Estimates from a network trained on simulations for possibly hypothetical materials (not calculations)

ML-DFT-r2SCAN run on a-SiO2/a-HfO2 interface with Nb–Na oxide interlayer (cation ratio 50:50) (remark: a learned potential made the glass; this method failed a lab check; the HfO2 is largely crystalline) finished: gate threshold voltage shift = -1.022 V
ML-DFT-r2SCAN run on amorphous SiO2/HfO2 with an oxide layer of 75% Yb and 25% Nb (remark: a learned potential made the glass; this method failed a lab check; the HfO2 is largely crystalline) finished: gate threshold voltage shift = -0.135 V